Estimates, from a fitted model

For each compound: ML-estimated fundamental band gap [electronvolts]; ML-estimated Youngs modulus [GPa]; ML-estimated highest optical phonon frequency [cm⁻¹]; ML-estimated Debye temperature [K]
Mo2IrO6 is 0.62, 230, 796, 463
CaHf4Cu3S12 is 1.16, 80, 375, 283
TmFe3Tb4O12 is 2.04, 200, 675, 453
CsVSO2 is 1.98, 24, 901, 190
BaHgBiS3 is 1.82, 45, 310, 170
CsSb3Se2O12 (P-3m1) is 3.83, 70, 906, 281
NdTeBr is 1.80, 47, 173, 179
Na0.2AlAg0.8Se2 is 2.49, 43, 386, 204
Se0.92Te0.08 is 1.69, 29, 247, 156
GdZnSO is 3.06, 110, 513, 300
La3GaCuSe6.9Te0.1 is 1.85, 71, 265, 232
AgPb1.6Sn0.4Cl5 is 3.09, 27, 239, 150
LiI0.92Cl0.08O3 is 4.38, 49, 845, 290
SrMn0.03Ti0.97O3 is 3.05, 270, 603, 521
LaFeS3 (Pnma) is 0.56, 90, 362, 296
CsBa2Bi3Se3Br8 is 1.98, 26, 194, 136